A fitted model's guesses for materials that may not exist

With ML-r²SCAN, we obtain for the tetragonal lithium tungsten oxide LiWO3 (113) surface (No. 127) a surface energy of 1.2 J/m2. With ML-r²SCAN, we obtain for the orthorhombic La5Ge2C2 (100) surface (No. 55) an adsorption energy of H by r2SCAN of -0.9 eV. Calculations on non-crystalline Al29.8Y10.9Ti3.1O34.3N21.9 with ML-r²SCAN (remark: a learned potential made the glass) yield an estimated gap with tail states of 2.6 eV. Calculations on the (0001) surface of Li3N (P63/mmc) (from the bulk band edges) with ML-HSE yield an ionization energy of 3.0 eV. With ML-r2SCANh, we obtain for rhombohedral sodium tantalum oxide Na7TaO6 (No. 146) a static permittivity of 8. Calculations on a Ru(0001) coating on Li3PO4(110) with ML-r2SCAN+rVV10 with HSE06 band edges yield an electron barrier of 4.6 eV. With ML-r²SCAN, we obtain for the (100) surface of Ni2PtRhO8 (P2/m) a work function of 6.9 eV. With ML-r2SCAN+U, we obtain for FrCoF6 (P-1) an energy of formation of -2.0 eV/atom. Calculations on the Ti2C(111)/MgBr2(0001) interface with ML-r2SCAN+rVV10 (remark: this method failed a lab check) yield a work of separation of 0.4 J/m². Calculations on triclinic indium gallium selenide InGaSe2 (No. 1) with ML-r2SCAN and HSE06 yield a static permittivity of 16. With ML-r²SCAN, we obtain for a NiPt electrode on a-ZrO2 (remark: a learned potential made the glass; this method failed a lab check) an effective work function of 4.8 eV. With ML-r²SCAN, we obtain for hexagonal scandium tantalum iron boride ScTaFe8B2 (No. 191) an estimated band gap of 0.0 eV. With ML-r2SCAN+U+rVV10, we obtain for orthorhombic titanium tungsten oxide Ti2WO6 (No. 60) a bulk modulus of 229 GPa. With ML-r2SCAN+rVV10, we obtain for non-crystalline Ga16.2Ge15.1Si4.7O64 (remark: a learned potential made the glass) a formation energy of -2.0 eV/atom. With ML-DD-RSH-CAM, we obtain for interstitial Mg in Mg3Al4N6 (P-3m1) (remark: further charges may be stable) a transition level above valence band (+1/0) of 3.7 eV. With ML-r2SCAN+rVV10, we obtain for Rh(001) on CaMoO4(112) (scheelite structure) (remark: this method failed a lab check) a work of separation of 1.0 J/m². With ML-HSE, we obtain for interstitial Cl in SrSb2Pt2Cl12F8 (I4/mmm) (remark: further charges may be stable) a transition level above valence band (0/-1) of 1.9 eV. With an ML model of the study of a defect (r2SCAN+rVV10, against HSE06's band edges, with one trapped carrier's self-interaction removed), we obtain for K on Zn's site in Cd2Zn2TeS3 (C2) (remark: further charges may be stable) a defect's formation energy in mid-gap, under the growth that favours it of 2.0 eV. With ML-r²SCAN, we obtain for monoclinic intermetallic Ta6WRu3 (No. 11) a shear modulus of 109 GPa. Calculations on the (101) surface of Ni2FeSn (I4/mmm) with ML-r²SCAN yield a work function of 4.3 eV. Calculations on a crystalline Rh electrode on a-ZrO2 with ML-r²SCAN (remark: a learned potential made the glass) yield a unrelaxed work of separation of 1.4 J/m². Calculations on I-42d CdGeAs2(100) on I4/mmm PbF4(001) with ML-r2SCAN+rVV10 with HSE06 band edges yield a valence offset (film less substrate) of 3.5 eV. Calculations on triclinic CsLi2PO4 (No. 2) with ML-r²SCAN yield a bulk modulus of 47 GPa. With ML-r2SCAN+rVV10, we obtain for monolayer Sb2Te3 on Mo(110) a unrelaxed work of separation of 2.9 J/m².